PtAl3 (space group P42/mnm, tetragonal) / ML-r2SCAN / imaginary part of the interband dielectric function at 2 eV 25.4
ZrZn4Ga3 (space group C2/m, monoclinic) / ML-r2SCAN / imaginary part of the interband dielectric function at 2 eV 33.1
Mg3TiCo2 (space group Fd-3m, cubic) / ML-r2SCAN / imaginary part of the interband dielectric function at 2 eV 27.2
TbReCo (space group Imma, orthorhombic) / ML-r2SCAN / imaginary part of the interband dielectric function at 2 eV 28.8